Estimated by a model fitted to DFT

| crystal | theory | remark | interfacial work of separation [J m⁻²] |
|---|---|---|---|
| MgCu2(100) [Fd-3m] deposited on NbAu2(10-10) [P6/mmm] | ML-predicted r2SCAN+rVV10 | - | 3.48 |
| AgAlO2(10-10) [P63/mmc] deposited on CdSiAs2(101) [I-42d] | ML-predicted r2SCAN+rVV10 | - | 0.58 |
| SiO2(001) [I-42d] deposited on MgIn2S4(100) [Fd-3m] | ML-predicted r2SCAN+rVV10 | - | 1.42 |
| Pnma SrTa2O6(100) on Fm-3m Li3Sb(110) | ML-predicted r2SCAN+rVV10 | - | 0.93 |
| Th(100) [Fm-3m] deposited on CdTe(110) [F-43m] | ML-predicted r2SCAN+rVV10 | this method failed a lab check: work of separation | 1.58 |
| InSe(0001) [P-6m2] deposited on ScVO4(100) [I41/amd] | ML-predicted r2SCAN+rVV10 | - | 0.28 |
| C2/m NiPS3(001) on Cmcm DyCl3(021) | ML-predicted r2SCAN+rVV10 | - | 0.18 |
| Hf5Te4(100) [I4/m] deposited on RuO2(100) [P42/mnm] | ML-predicted r2SCAN+rVV10 | - | 2.77 |
| MgGeAs2(001) [I-42d] deposited on SrMg2Bi2(0001) [P-3m1] | ML-predicted r2SCAN+rVV10 | - | 0.89 |
| Pnma MoGe2(001) on I4/mcm V5Si3(100) | ML-predicted r2SCAN+rVV10 | - | 4.2 |
| NbN(100) [Fm-3m] deposited on MnPS3(001) [C2/m] | ML-predicted r2SCAN+rVV10 | this method failed a lab check: work of separation | 0.92 |
| Pm-3m YMg(110) on I4/mcm CuAl2(101) | ML-predicted r2SCAN+rVV10 | - | 2.39 |
| O-terminated PdCoO2(0001) (delafossite structure) covered by CuZn(110) | ML-predicted r2SCAN+rVV10 | this method has passed no lab check, and failed one on pairs that react | 3 |
| V(110) on Li-ended LiAlO2(101) (γ-LiAlO2 structure) | ML-predicted r2SCAN+rVV10 | this method failed a lab check: a work of adhesion's change between two substrates | 1.08 |
| Ti2GaC(0001) [P63/mmc] deposited on LaPt2(111) [Fd-3m] | ML-predicted r2SCAN+rVV10 | - | 3.43 |
| SrMg(110) [Pm-3m] deposited on VN(100) [Fm-3m] | ML-predicted r2SCAN+rVV10 | - | 1.4 |
| PdSb2(110) [Pa-3] deposited on Ti5Si3(10-10) [P63/mcm] | ML-predicted r2SCAN+rVV10 | - | 3.2 |
| Fe(110) [Im-3m] deposited on YNi2(110) [Fd-3m] | ML-predicted r2SCAN+rVV10 | - | 3.95 |
| ZrSi(010) [Cmcm] deposited on Sn(100) [I41/amd] | ML-predicted r2SCAN+rVV10 | - | 1.45 |
| Ta3Al2C(100) [P4132] deposited on Nb3Al2C(100) [P4132] | ML-predicted r2SCAN+rVV10 | - | 5.02 |
| TiAlN2(110) [P4/mmm] [rock salt (100)] deposited on Ni3S2(01-12) [R32] | ML-predicted r2SCAN+rVV10 | - | 2 |
| P4/mmm NbIr(110) on P21/c Ba2Bi2O5(100) | ML-predicted r2SCAN+rVV10 | this method failed a lab check: work of separation | 1.86 |
| R-3 BaSnF6(10-10) on R-3c IrF3(10-14) | ML-predicted r2SCAN+rVV10 | - | 1.09 |
| V(110) [Im-3m] deposited on Th2N2Te(102) [I4/mmm] | ML-predicted r2SCAN+rVV10 | this method failed a lab check: work of separation | 1.95 |
| P6222 TaGe2(0001) on P4/mbm Ta3B2(110) | ML-predicted r2SCAN+rVV10 | - | 4.47 |
| Ir2P(111) [Fm-3m] deposited on Pb3O4(100) [Pbam] | ML-predicted r2SCAN+rVV10 | this method failed a lab check: work of separation | 1.37 |
| Mo2N(001) [I41/amd] deposited on Sr2TiO4(001) [I4/mmm] | ML-predicted r2SCAN+rVV10 | this method failed a lab check: work of separation | 1.14 |
| Pm-3m NdHg(110) on Cc Cu2SnS3(010) | ML-predicted r2SCAN+rVV10 | this method failed a lab check: work of separation | 2.32 |
| W(110) [Im-3m] deposited on BaSe(100) [Fm-3m] | ML-predicted r2SCAN+rVV10 | this method failed a lab check: work of separation | 1.14 |
| PdTe(0001) [P63/mmc] deposited on BaAgSb(0001) [P63/mmc] | ML-predicted r2SCAN+rVV10 | this method failed a lab check: work of separation | 1.07 |
| Ca3WO6(10-1) [P21/c] deposited on Cu3VSe4(110) [P-43m] | ML-predicted r2SCAN+rVV10 | - | 1.31 |
| WN(10-12) [P-6m2] deposited on YbHg(110) [Pm-3m] | ML-predicted r2SCAN+rVV10 | - | 2.9 |